Estimates for ideal, clean interfaces

compound  theory  remark  ideal work of separation (W_sep) [J m⁻²]
cubic LuPd(111)/tetragonal Mo₂N(001)  surrogate r²SCAN+rVV10  -  2.98
I4/mmm TiGa3(112) on F-43m BeS(110)  surrogate r²SCAN+rVV10  this method failed a lab check: work of separation  0.78